| Compound | Symmetry | System | Functional | Ionisation energy [eV] |
|---|---|---|---|---|
| monoclinic Sr8V4PoMoO24(001) slab | C2/m | - | ML-r²SCAN | 5.49 |
| tetragonal ZnB2SnN4(100) slab | I-4 | - | ML-r²SCAN | 5.16 |
| tetragonal CdCaS2(112) slab | P-4m2 | - | ML-r²SCAN | 5.73 |
| orthorhombic ZrZnO3(012) slab | Pnma | - | ML-r²SCAN | 6.66 |
| monoclinic PdCd4TiPu2O12(10-1) slab | C2/m | - | ML-r²SCAN | 5.47 |
| LaNb7O12 | P21/c | (010) surface | ML-r²SCAN+rVV10 | 4.79 |
| MnBe8SbTe3S6 | P3 | (01-11) surface | ML-r²SCAN+rVV10 | 5.35 |
| cubic TlBr(210) slab | F-43m | - | ML-r²SCAN+rVV10 | 5.83 |
| monoclinic Hg2Ag2SiSeS4(001) slab | P21 | - | ML-r²SCAN | 5.64 |
| Al5As3S3 | Pmc21 | (102) surface | ML-r²SCAN | 6.07 |
| Ca2PbTiSi2O10 | P-1 | (120) surface | ML-r²SCAN | 6.67 |
| Mg2SiGeN4 | Pc | (100) surface | ML-r²SCAN | 4.80 |
| monoclinic AlScSe3(20-1) slab | C2/m | - | ML-r²SCAN+rVV10 | 6.06 |
| rhombohedral Ir2S3O12(5-3-22) slab | R-3 | - | ML-r²SCAN | 6.69 |
| monoclinic MoMn2TiO8(10-1) slab | C2/m | - | ML-r²SCAN+rVV10 | 6.69 |
| orthorhombic C8H6IN3(201) slab | Pna21 | - | ML-r²SCAN+rVV10 | 5.60 |